Machine-learning estimates, not calculations

We ran surrogate r2SCAN+rVV10 on Fm-3m Co2MnGa(100) on P-43m Cu3TaS4(100) (remark: this method failed a lab check: work of separation) and found that its work of separation is 1.65 J/m².